Surrogate-model predictions

Within surrogate HSE06, the nearest-neighbour pair of the Li interstitial and the Re_Ge substitutional defect in zinc-blende SiGe (F-43m) (an ordered alloy) is found to have an energy gain upon Re_Ge(+1) + Li_i(+1) → Re_Ge–Li_i(+2) of -0.04 eV. A single Mo atom replacing In in the first coordination shell of the P_O substitutional defect in bixbyite In2O3 (Ia-3) was studied in estimated HSE06, where its complex binding energy for total charge +1 equals 1.59 eV. Within estimated HSE06, K on Si's site next to Pt on Si's site in silicon is found to have a binding energy of the pair in charge state 0 of 1.94 eV. Ta occupying one Be site paired with Hf at a site normally held by Be at nearest-neighbour distance in wurtzite BeO was studied in ML-estimated HSE06 (remark: shallow levels aren't counted), where its -2/-3 thermodynamic level (from VBM) equals 9.27 eV.